GaLi3Cs2S4 [Ibam] by ML-r2SCAN shifted to the HSE06 gap → estimated absorption onset relative to the band gap 0.303 eV
Rb2S2 [P-62m] by ML-r2SCAN+rVV10 shifted to the HSE06 gap → estimated absorption onset relative to the band gap 1.080 eV
RbAsSnO4 [Pm] by ML-r2SCAN+U shifted to the HSE06 gap → estimated absorption onset relative to the band gap 0.242 eV
ZnBi6O20As4 [P-1] by ML-r2SCAN shifted to the HSE06 gap+SOC → estimated absorption onset relative to the band gap 0.084 eV
SnON [C2/m] by ML-r2SCAN+rVV10 shifted to the HSE06 gap → estimated absorption onset relative to the band gap 0.365 eV
AgInCaSe2S [Cmcm] by ML-r2SCAN shifted to the HSE06 gap → estimated absorption onset relative to the band gap 0.201 eV
Rb3HTe [Pm-3m] by ML-r2SCAN+rVV10 shifted to the HSE06 gap → estimated absorption onset relative to the band gap 0.094 eV
NaSbF6 [Fm-3m] by ML-r2SCAN shifted to the HSE06 gap → estimated absorption onset relative to the band gap 0.546 eV